Estimates, from a fitted model

Columns: ML-estimated high-frequency dielectric constant; ML-estimated formation energy [eV/atom]
LaTbO3: 4.2 -3.8
Pb0.63Sn0.37Se: 27 -0.47
MnBr: 4.6 -0.8
Ba0.1Cd0.9H0.24O2: 3.7 -1.0
In2NiSe4: 8 -0.56
Ni0.8Pd0.2CoV4O12: 4.8 -2.1
BaTb2CoO5: 4.3 -3.1
BaCu3Ti4O12: 6.2 -2.6
KCl0.51Br0.49 (Fm-3m): 2.3 -2.2
Al0.64In0.13Ga0.1955B0.0345N: 4.6 -1.2
cubic spinel NiRh2O4: 6.5 -1.0
TlAlS2: 6.0 -1.0
Sr6Cu3Pb2Br6O8: 4.6 -2.1
Rb2YbI5: 3.4 -1.7
MnCr2Se4: 9 -0.76
CsLi2BiS3: 5.1 -1.1
CoAlSe3: 9 -0.69
NBr3: 4.7 0.20